Machine-learning estimates, not calculations

We ran ML-r2SCAN+rVV10 on Nb3Au (110) (Pm-3n) on YGe (010) (Cmcm) and found that its work of separation is 3.18 J/m².